Surrogate-model predictions

ZnSe, Ta(i) with charge +5, zinc-blende by estimated r2SCAN => diffusion barrier 1.93 eV
InGaZnO4 (space group P2/m), Be interstitial adjacent to one Hf atom in place of a host Zn atom, an ordered alloy by surrogate HSE06 (remark: shallow levels aren't counted) => (+4/+2) level measured from the valence band maximum 2.73 eV